BaCoN (#123) / ML-DFT (r2SCAN) / estimated band gap 0.00 eV
Bi<sub>3</sub>Cl<sub>7</sub>Cs<sub>3</sub>S<sub>2</sub>Se<sub>2</sub> (#40) / ML-r2SCAN+rVV10 / estimated band gap 1.03 eV
Cs4NaAuS4 (Pban) / ML-r2SCAN+rVV10 / estimated band gap 1.47 eV
BaCd<sub>4</sub>Pt<sub>2</sub> (#136) / ML-DFT (r2SCAN) / estimated band gap 0.00 eV
N<sub>18</sub>Ti<sub>9</sub>Y<sub>8</sub>Zn (#160) / ML-DFT (r2SCAN) / estimated band gap 0.00 eV
BiC<sub>2</sub>InNb<sub>3</sub> (#10) / ML-DFT (r2SCAN) / estimated band gap 0.00 eV
Ca5OTe4 (I-4m2) / ML-TASK / estimated band gap 3.35 eV
Ti3Au2ZnAl6 (P4/mmm) / ML-r2SCAN+rVV10 / estimated band gap 0.00 eV
O<sub>6</sub>PbRa<sub>2</sub>Ti (#99) / ML-DFT (r2SCAN) / estimated band gap 1.04 eV
Nd<sub>3</sub>Ni<sub>2</sub>Sn<sub>7</sub> (#65) / ML-DFT (r2SCAN) (remark: 4f levels left out) / estimated band gap 0.00 eV
Cl<sub>3</sub>La<sub>4</sub>Te<sub>2</sub> (#164) / ML-r2SCAN+rVV10 / estimated band gap 0.00 eV
ordered ThCd<sub>0.5</sub>Zn<sub>0.5</sub>AsN (#160) / ML-r2SCAN+rVV10 / estimated band gap 0.96 eV
Bi<sub>24</sub>O<sub>41</sub>Sb<sub>2</sub> (#16) / ML-DFT (r2SCAN) / estimated band gap 2.02 eV
LiRb2NaBr4 (P2/m) / ML-r2SCAN+rVV10 / estimated band gap 4.79 eV
IrO<sub>6</sub>Sn<sub>2</sub> (#51) / ML-DFT (r2SCAN) / estimated band gap 0.04 eV
C6H13Cl2FO5 (P21) / ML-r2SCAN+rVV10 / estimated band gap 5.36 eV